# Predictions of a model fitted to DFT for known or invented materials (not first-principles results)

According to ML-r2SCAN, monoclinic ScAl3B12N16 (space group P21/c, monoclinic) (temperature: 300 K) has a κ_L (isotopically pure) of 40 W/(m K).

At the ML-r2SCAN+rVV10 with HSE06 band edges level, a film of orthorhombic indium monosulfide (101) on hexagonal zinc oxide (10-10) shows a valence band offset (film relative to the substrate) of 1.45 eV.

At the ML-r2SCAN+rVV10 with HSE06 band edges level, δ-NbN (100)/hexagonal SrCuAs (10-10) (remark: this method failed a lab check) shows a Schottky barrier to the conduction band of 0.47 eV.

According to ML-r2SCAN+rVV10, the iridium ditelluride/1L-GaTe junction has an ideal work of separation (unrelaxed) of 0.27 J m-2.

At the ML-HSE06 with spin–orbit coupling level, Si0.28125Ge0.71875/Si0.21875Ge0.78125 on Ge(001) (remark: this method failed a lab check) shows a conduction band offset (second layer relative to the first layer) of 0.07 eV.

According to ML-r2SCAN, a Mg3Ti electrode on amorphous zirconia (remark: a learned potential made the glass) has a work of separation W_sep without relaxation of 2.24 J m-2.

According to ML-r2SCAN+rVV10 with HSE06 band edges, a film of orthorhombic AlInN2 (100) [wurtzite (11-20)] on hexagonal molybdenum ditelluride (0001), coincidence cell 2 has a valence band offset (film relative to the substrate) of -0.55 eV.

According to ML-HSE06, orthorhombic SrZr(BO3)2 (space group Pbam, orthorhombic) has a predicted E_gap of 6.21 eV.